Surrogate-model predictions

We ran estimated HSE06 on the complex formed by a Hf-site vacancy and a native O interstitial in monoclinic HfO<sub>2</sub> and found that its binding energy (positive if they attract) (between neutral defects) is 1.94 eV.